Properties predicted by machine learning for real and hypothetical materials (not calculations):

According to ML-r2SCAN, IrIn<sub>3</sub>Rb<sub>3</sub>O<sub>8</sub> [R-3m, no. 166] has an effective mass of electrons of 2.37 m₀.

According to ML-r2SCAN, In4CuO7 [C2/m] has an effective mass of electrons of 0.34 m₀.

At the ML-r²SCAN+rVV10 level, Mg15Ge2Se12S7 [Cm] shows an effective mass of electrons of 0.32 m₀.

At the ML-r2SCAN level, MoGaSbO<sub>6</sub> [P-31c, no. 163] shows an effective mass of electrons of 3.8 m₀.

At the ML-r²SCAN+rVV10 level, HoRbPo<sub>2</sub> [R-3m, no. 166] shows an effective mass of electrons of 0.46 m₀.

According to ML-r2SCAN, AgGeF6 [P-31c] has an effective mass of electrons of 10.3 m₀.

According to ML-r²SCAN+rVV10, K<sub>3</sub>RbCs<sub>4</sub>Br<sub>8</sub> [R-3m, no. 166] has an effective mass of electrons of 0.38 m₀.

According to ML-r²SCAN+rVV10, Ba3Cd2Br10 [R-3m] has an effective mass of electrons of 0.39 m₀.

At the ML-r²SCAN, without spin-orbit coupling, over all directions level, C<sub>2</sub>H<sub>6</sub>ClN<sub>3</sub>OS [P2<sub>1</sub>/c, no. 14] shows an effective mass of electrons of 5.3 m₀.

According to ML-r2SCAN, Ta<sub>2</sub>N<sub>3</sub>Cl [C2/m, no. 12] has an effective mass of electrons of 0.91 m₀.

At the ML-r2SCAN level, InAgTeS [Cc, no. 9] shows an effective mass of electrons of 0.101 m₀.

At the ML-r²SCAN+rVV10 level, ZnGaAsTe [Pmn21] shows an effective mass of electrons of 0.083 m₀.

According to ML-r2SCAN, Sr<sub>24</sub>Sb<sub>8</sub>O<sub>43</sub> [P1, no. 1] has an effective mass of electrons of 0.57 m₀.

At the ML-r²SCAN+U level, Cr<sub>2</sub>CaCsO<sub>8</sub> [P-1, no. 2] shows an effective mass of electrons of 12.9 m₀.

At the ML-r2SCAN level, Er₂SnS₅ [Imm2] shows an effective mass of electrons of 0.48 m₀.

According to ML-r²SCAN+U, SrLa3Ti4O12 [P1] has an effective mass of electrons of 1.74 m₀.

At the ML-r2SCAN level, Th3TiSe6S2O24 [P-3m1] shows an effective mass of electrons of 14.6 m₀.

At the ML-r²SCAN+rVV10 level, Na2KGeCl8 [Pm] shows an effective mass of electrons of 6.8 m₀.

According to ML-r²SCAN+U+rVV10, CeK<sub>2</sub>Br<sub>6</sub> [I4/m, no. 87] has an effective mass of electrons of 46 m₀.

At the ML-HSE06 with spin-orbit coupling where it matters, over all directions level, Mg2Be4InAl3N8 [P-3m1] shows an effective mass of electrons of 0.38 m₀.

At the ML-r²SCAN+rVV10 level, CdYKBr<sub>3</sub>Cl<sub>3</sub> [P-1, no. 2] shows an effective mass of electrons of 0.79 m₀.

At the ML-r2SCAN level, CsTmP<sub>4</sub>O<sub>12</sub>·6H<sub>2</sub>O [C2/c, no. 15] shows an effective mass of electrons of 0.52 m₀.

At the ML-r²SCAN+rVV10 level, PbCaGeCl<sub>6</sub> [P4<sub>2</sub>nm, no. 102] shows an effective mass of electrons of 1.06 m₀.

At the ML-r2SCAN level, Na5BrCl4 [R-3m] shows an effective mass of electrons of 0.40 m₀.